The standard ML-estimated hardness of Ni0.89Co0.11Cu0.01As0.98SeS0.01 is 3.7 GPa.
The standard ML-estimated hardness of Mg0.4Cd1.6Si is 4.5 GPa.